Estimates, from a fitted model

ML-estimated average volume per atom [Å³]:
La3Ba6Br19 | 33.3
TbCaO3 | 13.84
Fe2H6Se3O15 | 11.11
CdPAg5C4N2O4 | 16.08
Sr3Ge6O12N2 | 13.96
Mg3Cs2Cl2Br6 | 32.3
Rb2O18Ge17 | 17.27
Bi6Al2Ho2Ca5Sb4 | 28.5